Properties predicted by machine learning for materials that may not exist.

At the ML-r²SCAN+rVV10 level, C$_4$H$_6$ClLiN$_2$ (Pca2$_1$) shows a hole mass of 6.3 m_e.
At the ML-r²SCAN+rVV10 level, cubic Cs$_2$ZrI$_6$ shows a hole mass of 1.04 m_e.
According to ML-DFT-r2SCAN, Rb$_4$SnSb$_2$F$_{14}$ (P$\bar{1}$) has a hole mass of 15.1 m_e.
According to ML-DFT-r2SCAN, AgRuO3 (R-3) has a hole mass of 1.83 m_e.
At the ML-r²SCAN+rVV10 level, (BF$_3$)(PF$_3$) (Pna2$_1$) shows a hole mass of 7.0 m_e.
According to ML-DFT-r2SCAN, ErO(OH) (P21/m) has a hole mass of 1.48 m_e.
According to ML-r²SCAN+rVV10, Rb$_3$Na$_3$Sr$_4$Ca$_2$I$_{18}$ (F222) has a hole mass of 3.7 m_e.
At the ML-DFT-r2SCAN level, BaPdO$_3$ (P6$_3$22) shows a hole mass of 3.7 m_e.
According to ML-r²SCAN+rVV10, K3TeAuBr2Cl6 (C2/c) has a hole mass of 2.74 m_e.
According to ML-DFT-r2SCAN, Ga$_5$Sb$_3$O$_{12}$ (Ia$\bar{3}$d) has a hole mass of 4.1 m_e.
According to ML-r²SCAN+rVV10, MgZn$_3$Sn$_2$Se$_6$S$_2$ (P2/m) has a hole mass of 0.78 m_e.
At the ML-r²SCAN+rVV10 level, Ba$_3$Sr$_2$TiGeTeO$_{12}$ (P4/mmm) shows a hole mass of 1.77 m_e.
At the ML-DFT-r2SCAN level, Ba$_2$F$_5$ (R$\bar{3}$m) shows a hole mass of 7.2 m_e.
According to ML-r²SCAN+U, Ba$_2$NiH$_6$ (P2$_1$3) has a hole mass of 2.54 m_e.
According to ML-r²SCAN+U, K$_3$Ce(PO$_4$)$_2$ (P2$_1$/m) has a hole mass of 47 m_e.
At the ML-DFT-r2SCAN level, CsSr$_4$GaF$_{12}$ (P321) shows a hole mass of 25.7 m_e.
At the ML-DFT-r2SCAN level, Ca$_2$PN$_3$ (Cmc2$_1$) shows a hole mass of 1.26 m_e.
At the ML-DFT-r2SCAN level, CrCu2RuO8 (I23) shows a hole mass of 2.72 m_e.
According to ML-DFT-r2SCAN, Hf$_6$Zr$_9$Sb$_8$As$_{12}$Pt$_{20}$ (P$\bar{1}$) has a hole mass of 0.92 m_e.
According to ML-DFT-r2SCAN, CaIn$_2$P$_{11}$N$_{21}$ (Cmm2) has a hole mass of 3.6 m_e.
According to ML-DFT-r2SCAN, Sr$_3$HoTaPoO$_9$ (P2$_1$/c) has a hole mass of 1.42 m_e.
At the ML-DFT-r2SCAN level, Na2AcReN4 (Pmn21) shows a hole mass of 3.4 m_e.
According to ML-DFT-r2SCAN, MgZn$_2$BeS$_4$ (Pc) has a hole mass of 1.15 m_e.
At the ML-r²SCAN+rVV10 level, HgBeSe$_2$ (C2/c) shows a hole mass of 0.74 m_e.